Crystal & Symmetry & Functional & Result \\
\hline
MnNa$_2$SiS$_4$ & P4$_2$/mnm & ML-r2SCAN and HSE06 & electronic permittivity 3.92 \\
Mg2Ga6O11 & C2/m & ML-r²SCAN & electronic permittivity by r2SCAN 3.53 \\
C$_{10}$H$_{20}$CuN$_2$O$_4$ & P1 & ML-HSE06 & electronic permittivity 2.49 \\
PtCaSr$_3$O$_6$ & R$\bar{3}$c & ML-HSE06 & electronic permittivity 3.95 \\
Mn$_2$Cd$_4$K$_2$Ge$_4$O$_{15}$ & Imm2 & ML-HSE06 & electronic permittivity 3.24 \\
Co$_4$TiSiO$_8$ & Pnma & ML-HSE06 & electronic permittivity 4.14 \\
LuNiON & P4/mmm & ML-r2SCAN and PBEsol+U & electronic permittivity 9.5 \\
Rh$_2$SrO$_4$ & Pnma & ML-HSE06 & electronic permittivity 6.38 \\
Al$_2$Cu$_2$O$_3$S & C2 & ML-r2SCAN and r2SCAN+rVV10 & electronic permittivity 4.55 \\
Na2GdHoCO6 & P21 & ML-r²SCAN & electronic permittivity 3.20 \\
SnYP$_3$ & P2$_1$/c & ML-r²SCAN & electronic permittivity 13.9 \\
TiCu$_2$O$_4$ & Fddd & ML-HSE06 & electronic permittivity 4.48 \\
GaAuSe$_2$ & P4$_2$/m & ML-r2SCAN and r2SCAN+rVV10 & electronic permittivity 5.56 \\
TiRbO$_3$ & C2/m & ML-r²SCAN & electronic permittivity by r2SCAN 3.39 \\
GaAgTeSe & Cc & ML-HSE06 & electronic permittivity 8.0 \\
Ac2Te4O11 & I-4 & ML-r²SCAN & electronic permittivity 4.04 \\